# Predictions of a model fitted to DFT (not simulated directly)

Task: estimate the ML-PBE0 result for F7 Ge1 Hf1 Li1 [Pnma, No. 62] (remark: without LO-TO splitting).
Answer: ω_max(Γ) 639 1/cm

Task: estimate the ML-HSE06 result for cadmium metaniobate [P2/m, No. 10] (remark: without LO-TO splitting).
Answer: ω_max(Γ) 902 1/cm

Q: What does ML-r2SCAN+rVV10 give for manganese telluride [P-3m1, No. 164] (remark: without LO-TO splitting)?
A: The ω_max(Γ) is 183 1/cm.

Task: estimate the ML-r2SCAN result for As3 Li1 O8 [Cmmm, No. 65] (remark: without LO-TO splitting).
Answer: ω_max(Γ) 891 1/cm

Task: estimate the ML-r2SCAN result for lanthanum(III) telluride [C2/c, No. 15] (remark: without LO-TO splitting).
Answer: ω_max(Γ) 144 1/cm

Q: What does ML-r2SCAN+rVV10 give for Tl2TeH6 [P21/c] (remark: without LO-TO splitting)?
A: The ω_max(Γ) is 2460 1/cm.

Q: What does ML-r2SCAN give for As2 Ge2 Ru6 S10 Se7 [P-3m1, No. 164] (remark: without LO-TO splitting)?
A: The ω_max(Γ) is 408 1/cm.

Q: What does ML-r2SCAN give for Cu2 Ge2 Zr1 [I4/mmm, No. 139] (remark: without LO-TO splitting)?
A: The ω_max(Γ) is 283 1/cm.

Q: What does ML-r2SCAN+rVV10 give for K2NaAlBi2 [P21] (remark: without LO-TO splitting)?
A: The ω_max(Γ) is 290 1/cm.

Task: estimate the ML-r2SCAN+U result for Al2 Ni5 O8 [Immm, No. 71] (remark: without LO-TO splitting).
Answer: ω_max(Γ) 694 1/cm

Q: What does ML-r2SCAN give for Ba1 F20 In4 Pb3 [C2/c, No. 15] (remark: without LO-TO splitting)?
A: The ω_max(Γ) is 503 1/cm.

Q: What does ML-r2SCAN+U give for As3 Co2 H3 O9 Sr1 [P21212, No. 18] (remark: without LO-TO splitting)?
A: The ω_max(Γ) is 3050 1/cm.